| compound | space group | case | functional | formation energy E_f [eV] |
|---|---|---|---|---|
| Ce3AgSiS7 | P63 | neutral Ce vacancy, Ce-rich | ML-DFT (r2SCAN) | 6.71 |
| hexagonal YZnCu3AsPd2 | #180 | neutral Y vacancy defect, Y-rich | ML-DFT (r2SCAN) | 3.83 |
| orthorhombic Ca16As10ClF | #64 | neutral Ca vacancy defect, Ca-rich | ML-r2SCAN+rVV10 | 3.27 |
| monoclinic Na4FeSbO6 | #5 | neutral Fe vacancy defect, Fe-rich | ML-r2SCAN+U | 7.65 |
| Li2GeMoO6 | Pc | neutral O vacancy, O-rich | ML-DFT (r2SCAN) | 3.26 |
| rhombohedral dysprosium(III) sulfide | #166 | neutral Dy vacancy defect, Dy-rich | ML-r2SCAN+rVV10 | 9.19 |
| tetragonal Ni14CdZnO16 | #123 | neutral O vacancy defect, O-rich | ML-DFT (r2SCAN) | 3.59 |
| rhombohedral BaRhZn2 | #166 | neutral Rh vacancy defect, Rh-rich | ML-DFT (r2SCAN) | 1.27 |